# Properties predicted by machine learning for possibly hypothetical materials

When I41md TaAs(001) on R-3c Al2O3(11-23), fit 2 is calculated with ML-r2SCAN+rVV10 (remark: this method failed a lab check), the interface separation energy is 2.4 J/m².